These calculated values have been blurred a little, so none is exact

approximate DFT-HSE06 predicts that As on Si's site next to Be on Si's site in 4H-SiC in P63mc has an E$_{bind}$ (neutral pair from neutral constituents, positive = bound) of 3.5 eV.